Ca3PuO6 in P-1, No. 2; ML-r2SCAN shifted to the HSE06 gap; zero-frequency electronic birefringence Δn(0) 0.064